Estimates, from a fitted model

Columns: ML-estimated band gap energy [eV]; ML-estimated maximum zone-centre phonon frequency [cm⁻¹]
BaN4.8Te1.2 | 2.81 1600
Mn2TeO | 1.83 450
Ga0.9Sb1.1Se0.3 | 0.63 240
Be0.96Co0.04O (P6_3mc, No. 186) | 6.31 980
Mg2.94Ca0.06Sb2 | 0.87 250
CaMnS3 | 1.47 400
ZnP | 1.25 380
BaBi6As4O20 | 3.19 850
SeCoSb | 0.41 290
BaIn2N4O4Si3 | 3.46 1100
GeTe0.85S0.15 | 0.66 210
GeISe5Au7 | 1.16 270
KCaTiO3F | 4.19 820
BaSc2S4 | 2.37 370
Na2CdGeS4 | 2.93 420
Rb3Na0.9Li0.1Ru2O8 (P-3m1, No. 164) | 1.61 850